{"compound": "single-layer TiS3 supported on Ir (111)", "method": "ML-r²SCAN+rVV10 with HSE06 band edges", "remark": "this method failed a lab check", "Ec − EF at the interface [eV]": 0.2}
{"compound": "monolayer GeSe on PtTe", "method": "ML-r²SCAN+rVV10 with HSE06 band edges", "remark": "this method failed a lab check", "Ec − EF at the interface [eV]": 1.4}
{"compound": "single-layer HfSe2 supported on PtTe", "method": "ML-r²SCAN+rVV10 with HSE06 band edges", "remark": "this method failed a lab check", "Ec − EF at the interface [eV]": 0.3}
{"compound": "single-layer BiOI supported on As (0001)", "method": "ML-r²SCAN+rVV10 with HSE06 band edges", "remark": "this method failed a lab check", "Ec − EF at the interface [eV]": -0.2}
{"compound": "monolayer ZrNCl on HfSiS", "method": "ML-r²SCAN+rVV10 with HSE06 band edges", "remark": "this method failed a lab check", "Ec − EF at the interface [eV]": 0.3}
{"compound": "single-layer SnSe supported on Sb (01-12)", "method": "ML-r²SCAN+rVV10 with HSE06 band edges", "remark": "this method failed a lab check", "Ec − EF at the interface [eV]": 0.9}
{"compound": "single-layer ZrS3 supported on Tl (10-10)", "method": "ML-r²SCAN+rVV10 with HSE06 band edges", "remark": "this method failed a lab check", "Ec − EF at the interface [eV]": 0.1}
{"compound": "monolayer GaTe on RhTe2", "method": "ML-r²SCAN+rVV10 with HSE06 band edges", "remark": "this method failed a lab check", "Ec − EF at the interface [eV]": 1.1}
{"compound": "single-layer α-In2Se3 (octahedral In down) supported on In (101)", "method": "ML-r²SCAN+rVV10 with HSE06 band edges", "remark": "this method failed a lab check", "Ec − EF at the interface [eV]": -0.6}
{"compound": "single-layer SnSe supported on Rh (111)", "method": "ML-r²SCAN+rVV10 with HSE06 band edges", "remark": "this method failed a lab check", "Ec − EF at the interface [eV]": 0.6}
{"compound": "single-layer h-BN supported on TaC (100)", "method": "ML-r²SCAN+rVV10 with HSE06 band edges", "remark": "this method failed a lab check", "Ec − EF at the interface [eV]": 2.0}
{"compound": "single-layer HfSe2 supported on ZrC (100)", "method": "ML-r²SCAN+rVV10 with HSE06 band edges", "remark": "this method failed a lab check", "Ec − EF at the interface [eV]": 0.2}
{"compound": "single-layer antimonene supported on NbN (100)", "method": "ML-r²SCAN+rVV10 with HSE06 band edges", "remark": "this method failed a lab check", "Ec − EF at the interface [eV]": 0.5}
{"compound": "single-layer SnO supported on Sb (0001)", "method": "ML-r²SCAN+rVV10 with HSE06 band edges", "remark": "this method failed a lab check", "Ec − EF at the interface [eV]": 1.9}
{"compound": "single-layer PdSe2 supported on Ti2CCl2", "method": "ML-r²SCAN+rVV10 with HSE06 band edges", "remark": "this method failed a lab check", "Ec − EF at the interface [eV]": 1.0}
{"compound": "single-layer GaS supported on Co (0001)", "method": "ML-r²SCAN+rVV10 with HSE06 band edges", "remark": "this method failed a lab check", "Ec − EF at the interface [eV]": 0.6}
{"compound": "monolayer MoSe2 on Ta2Se", "method": "ML-r²SCAN+rVV10 with HSE06 band edges", "remark": "this method failed a lab check", "Ec − EF at the interface [eV]": 0.3}
{"compound": "single-layer WS2 supported on PtTe2", "method": "ML-r²SCAN+rVV10 with HSE06 band edges", "remark": "this method failed a lab check", "Ec − EF at the interface [eV]": 0.6}
{"compound": "monolayer PdS2 on Ni(111)", "method": "ML-r²SCAN+rVV10 with HSE06 band edges", "remark": "this method failed a lab check", "Ec − EF at the interface [eV]": 0.8}
{"compound": "single-layer GaS supported on Cu (111)", "method": "ML-r²SCAN+rVV10 with HSE06 band edges", "remark": "this method failed a lab check", "Ec − EF at the interface [eV]": 0.6}
{"compound": "monolayer TiS3 on VSe2", "method": "ML-r²SCAN+rVV10 with HSE06 band edges", "remark": "this method failed a lab check", "Ec − EF at the interface [eV]": 0.5}
{"compound": "single-layer ZrSe2 supported on PdTe2", "method": "ML-r²SCAN+rVV10 with HSE06 band edges", "remark": "this method failed a lab check", "Ec − EF at the interface [eV]": 0.3}
{"compound": "single-layer PtSe2 supported on ZrSiTe", "method": "ML-r²SCAN+rVV10 with HSE06 band edges", "remark": "this method failed a lab check", "Ec − EF at the interface [eV]": 0.9}
{"compound": "single-layer SnS supported on Cd (10-10)", "method": "ML-r²SCAN+rVV10 with HSE06 band edges", "remark": "this method failed a lab check", "Ec − EF at the interface [eV]": 0.8}